# ML estimates for possibly hypothetical materials (not calculations)

ML-r2SCAN gives the Ga4Pt3Ni (001) surface [P4/mmm] a surface energy of 1.11 J/m².

ML-r²SCAN+rVV10 gives a-Si30.1Li4.7B1.1O64.2 (remark: a learned potential made the glass) a density of 2.24 g/cm³.

ML-r²SCAN+rVV10 gives a-B15.1Sn13.3In5.9Zr2.6O63.2 (remark: a learned potential made the glass) a density of 5.09 g/cm³.

ML-r2SCAN gives the Ti2BaF10 (101) surface [C2/c] a surface energy of 0.26 J/m².